Q: What does ML-r²SCAN+rVV10 give for the Fe_Sb + Sb_Fe antisite pair in monoclinic FeSb2Se4 [C2/m] (charge: 0)?
A: The site-exchange energy for two neighboring atoms is 0.9 eV.

Task: estimate the ML-DFT (r2SCAN) result for the NbCrN–AlGaN2 (10-10) interface.
Answer: interface energy 0.4 J/m2

Q: What does ML-r²SCAN+rVV10 give for P42/mnm RuO2(110) on Pm-3n W(110) (remark: this method failed a lab check)?
A: The interface separation energy is 4.8 J/m2.

Q: What does ML-r²SCAN+U give for monoclinic BaVO(PO4) [C2/c] (at 300 K)?
A: The lattice thermal conductivity κl in the absence of isotopic disorder is 3 W/mK.

Q: What does ML-DFT (r2SCAN) give for crystalline CdN on a-HfSiO4 (remark: a learned potential made the glass)?
A: The rigid work of separation is 1.1 J/m2.

Q: What does ML-DFT (r2SCAN) give for LiAuS [Fddd] (remark: without LO-TO splitting)?
A: The highest optical phonon frequency at Γ is 367 cm^-1.

Task: estimate the ML-r²SCAN+rVV10, averaged at 300 K result for monoclinic C14H12MnN2O6 [P21/c].
Answer: mean hole effective mass mh* 23 m_e

Q: What does ML-DFT (r2SCAN) give for tetragonal Zr10ScAl3Au10 [P4/mmm]?
A: The free-carrier plasma frequency is 3.6 eV.

Q: What does ML-DFT (r2SCAN) give for a neutral vacancy on the nitrogen sublattice in monoclinic Hf2Ti4SbP2N3 [Pm] (N-rich)?
A: The ΔEf is 3.8 eV.

Q: What does ML-hybrid DFT (HSE06) give for LaY2CuSnTe7 [P63]?
A: The predicted Eg is 0.9 eV.

Q: What does ML-DFT (r2SCAN) give for orthorhombic CaGeS3 [Pnma]?
A: The G-modulus is 25 GPa.

Task: estimate the ML-DFT (r2SCAN) result for Li and Ta on each other's sites in LiTa3O8 [P21/c] (charge: 0).
Answer: site-exchange energy for two neighboring atoms 1.8 eV

Q: What does ML-DFT (r2SCAN) give for hexagonal Ta5Zn3C (11-22) [P63/mcm]?
A: The WF is 4.3 eV.

Task: estimate the ML-DFT (r2SCAN) result for a dilute Pd solute in Au [P63/mmc].
Answer: heat of solution with respect to the pure elemental solute -0.2 eV

Q: What does ML-RPBE give for tetragonal Ca3La7Y4Ge8Pd4 (001) [I4/mmm]?
A: The DFT-RPBE adsorption energy E_ads of H is -0.3 eV.

Task: estimate the ML-DFT (r2SCAN) result for cubic CoMnCr4S8 [F-43m].
Answer: G-modulus 40 GPa

Q: What does ML-RPBE give for orthorhombic Co5ZnAl6 (001) [Immm]?
A: The DFT-RPBE adsorption energy E_ads of S is -1.7 eV.

Task: estimate the ML-hybrid DFT (HSE06) result for orthorhombic Cu2TcGeO6 [Pmc21] (remark: without LO-TO splitting).
Answer: highest optical phonon frequency at Γ 816 cm^-1

Task: estimate the ML-r²SCAN and r²SCAN+rVV10 result for Sc2Al3SnAsSe7 [P-1].
Answer: static k value 17

Task: estimate the ML-r²SCAN+rVV10 result for NiAl (110) on a Sr-terminated orthorhombic perovskite-type SrHfO3 (010) substrate (remark: this method failed a lab check).
Answer: work of interfacial separation per unit area 1.1 J/m2

Task: estimate the ML-HSE06+SOC result for the AlAsSb (Sb content 43.75%)/AlGaSb (Al content 75%) interface, coherently strained to (110)-oriented GaSb (remark: this method failed a lab check).
Answer: ΔEv (AlAs0.5625Sb0.4375 relative to Al0.75Ga0.25Sb) -0.3 eV

Q: What does ML-DFT (r2SCAN) give for the Rh_Si + Si_Rh antisite pair in orthorhombic Rh2Si [Pnma] (charge: 0)?
A: The site-exchange energy for two neighboring atoms is 2.8 eV.

Task: estimate the ML-DFT (r2SCAN) result for the TaPd3–Ge (111) interface.
Answer: interface energy 0.3 J/m2

Q: What does ML-r²SCAN with HSE06's shift give for non-crystalline arsenic-tellurium-selenium (26 at.% As, 46 at.% Te and 28 at.% Se) (remark: a learned potential made the glass; this method failed a lab check)?
A: The predicted Tauc gap is 0.8 eV.